Within ML-r²SCAN, a-Si0.53Sc0.36Ta0.11O1.206N0.446 (remark: a learned potential made the glass) is found to have a predicted Eg (with band tails) of 3.07 eV.
amorphous Ge70La30 oxynitride with 38% N was studied in ML-r²SCAN (remark: a learned potential made the glass), where its predicted Eg (with band tails) equals 2.85 eV.
Within ML-HSE, a-Sb9Ga8Te3S68Se12 (remark: a learned potential made the glass) is found to have a predicted band gap excluding tail states of 1.97 eV.
a-Ga11Si9S64Sb16 was studied in ML-HSE (remark: a learned potential made the glass), where its predicted band gap excluding tail states equals 2.40 eV.